# Output of a DFT surrogate for materials that may not exist (not first-principles results)

## β-Al0.75Ga1.25O3/β-Al1.25In0.25Ga0.5O3 on β-AlGaO3(001)
an ML model of a dielectric-dependent hybrid + SOC results
remark: this method failed a lab check
Ec(β-Al1.25In0.25Ga0.5O3) - Ec(β-Al0.75Ga1.25O3): -0.05 eV

## tetragonal AlInP2(100) [zincblende (110)] with a cubic CsBr(110) overlayer
ML-r2SCAN+rVV10 with HSE06 band edges results
Ev(CsBr) - Ev(AlInP2): -2.29 eV

## Au2Bi on α-Ga2O3(0001)
ML-r2SCAN results
interface energy E_int: 0.99 J/m2

## monoclinic CsSrAsTe3 (P2_1/c, no. 14), (10-1) face
ML-r2SCAN results
ionisation energy: 4.21 eV

## monoclinic Mg3Hf2ZrN6 (C2/m, no. 12), (20-3) face, from the bulk band edges
ML-r2SCAN results
ionisation energy: 4.37 eV

## LaOs2/Si(111) interface, with Sn segregation
ML-r2SCAN results
interface energy E_int: -0.77 J/m2

## ZrNi on 4H-SiC(000-1)
ML-r2SCAN results
interface energy E_int: 1.26 J/m2

## tetragonal CdIn2SnP4 (I-4, no. 82), (100) face
ML-RPBE results
RPBE-calculated hydrogen adsorption energy ΔE_H*: -0.14 eV

## Sc3FeC4/Si(001) interface
ML-r2SCAN with HSE06 band edges results
remark: this method failed a lab check
Ec − EF at the interface: 0.21 eV

## AlAs1−xSbx (x = 0.25)/AlAs1−xSbx (x = 0.5625) interface, strained to ZnTe (001)
ML-HSE06 + SOC results
remark: this method failed a lab check
Ec(AlAs0.4375Sb0.5625) - Ec(AlAs0.75Sb0.25): 0.25 eV

## Sc6ZnCuNi4Sn9 (Pm)
ML-r2SCAN results
plasma frequency: 3.07 eV

## Mo(110)–Zr-ended Zr2SnC(0001) (211 MAX structure) interface
ML-r2SCAN+rVV10 results
remark: this method failed a lab check
work of separation (WoS): 4.48 J/m2